Ge₂S₃ (Cmcm) by ML-r2SCAN+rVV10 and r2SCAN => highest polar longitudinal frequency 407 cm-1
HfMgGd₂O₆ (P2₁/c) by ML-r2SCAN => highest polar longitudinal frequency 676 cm-1